Surrogate-model predictions

Compound, Space group, System, Theory, Pair binding energy for a Fermi level at mid-gap [eV]
monoclinic HfO2, P21/c, complex of a copper interstitial and a fluorine interstitial, estimated HSE06, 0.64